These calculated values have been blurred a little, so none is exact

Compound; Symmetry; System; Theory; Remark; Result
rock-salt magnesium oxide; -; Cr hopping between interstitial positions, q = +3, unpaired electrons: 3; approximate HSE06; "1 of the search's elastic bands or relaxations gave no result, which could hide a lower path; In r2SCAN a form with the displaced host atom further from the guest, or the host further rearranged, lies up to 0.8 eV below the lowest compact form"; migration barrier for 3D diffusion 1.72 eV
bulk 2H-molybdenum disulfide; -; Na hopping between interstitial positions, q = +1; approximate r2SCAN; r2SCAN's barrier changed by -0.16 eV from the smaller supercell to the larger, so it may not be converged in the cell's size; (0 0 1) in-plane migration barrier 1.22 eV
fluorite-type calcium fluoride; -; Ge hopping between interstitial positions, q = +2; approximate r2SCAN; r2SCAN's barrier changed by -0.34 eV from the smaller supercell to the larger, so it may not be converged in the cell's size; migration barrier for 3D diffusion 2.23 eV
tetragonal strontium titanate; -; Cr hopping between interstitial positions, q = +2, unpaired electrons: 4; approximate HSE06; "The search reached its limit of time before it had tried every likely hop, so a lower path is likelier than usual; The lowest form's or the saddle's largest moves, in the smaller cell and then in HSE06, add up to over 0.8 Å, so HSE06's value is less sure"; migration barrier for 3D diffusion 1.83 eV
θ-alumina; -; Ge hopping between interstitial positions, q = 0; approximate HSE06; -; migration energy (E_m) parallel to [0 1 0] 0.86 eV
BAs; F-43m; Ga migration by the interstitial mechanism, zinc-blende, charge +1; approximate r2SCAN; "r2SCAN's barrier changed by -0.38 eV from the smaller supercell to the larger, so it may not be converged in the cell's size; In r2SCAN a form with the displaced host atom further from the guest, or the host further rearranged, lies up to 0.8 eV below the lowest compact form; The lowest form's or the saddle's largest moves, in the smaller cell and then in HSE06, add up to over 0.8 Å, so HSE06's value is less sure"; migration barrier for 3D diffusion 1.32 eV
rhombohedral lithium tantalate; -; Zr hopping between interstitial positions, q = +4; approximate r2SCAN; "The r2SCAN search in the smaller supercell gave a path whose top lies 0.2 eV above this path's highest saddle in that same cell; In r2SCAN the search met a form with two or more host atoms on other elements' sites, 1.7 eV under the path's top"; migration barrier for 3D diffusion 4.6 eV
SiO2; P3221; Sn migration by the interstitial mechanism, α-quartz, charge 0; approximate r2SCAN; "r2SCAN's barrier changed by +0.57 eV from the smaller supercell to the larger, so it may not be converged in the cell's size; The lowest form's or the saddle's largest moves, in the smaller cell and then in HSE06, add up to over 0.8 Å, so HSE06's value is less sure"; migration energy (E_m) parallel to [0 0 1] 0.77 eV